Machine-learning estimates for possibly hypothetical materials (not calculations)

ML-r2SCAN+rVV10 gives BeMo2(111) (Fd-3m) covered by Al(111) a Φ(film) − Φ(substrate) of -0.2 eV.